Machine-learning estimates, not calculations

TiRu(110) (Pm-3m) with a Ni3Si(110) (Pm-3m) overlayer by estimated r2SCAN+rVV10 → work of separation 4.95 J/m²
Ti3B4(001) (Immm) with a Ni5Ge3(100) (C2) overlayer by estimated r2SCAN+rVV10 → work of separation 4.49 J/m²
LiGa(111) (Fd-3m) with a Cs(110) (Im-3m) overlayer by estimated r2SCAN+rVV10 → work of separation 0.37 J/m²
AgI(110) (F-43m) with a Ru(10-11) (P63/mmc) overlayer by estimated r2SCAN+rVV10 (remark: this method failed a lab check: work of separation) → work of separation 1.4 J/m²
P4/mmm MnIr(110) on P-6m2 MoP(0001) by estimated r2SCAN+rVV10 → work of separation 4.95 J/m²
BaF2(111) (Fm-3m) with a BaSi2O5(100) (Pnma) overlayer by estimated r2SCAN+rVV10 → work of separation 0.35 J/m²
AlAs(110) (F-43m) with a Sb2Se3(100) (Pnma) overlayer by estimated r2SCAN+rVV10 → work of separation 0.41 J/m²
Rb2TeCl6(100) (Fm-3m) with a NaF(100) (Fm-3m) overlayer by estimated r2SCAN+rVV10 → work of separation 0.18 J/m²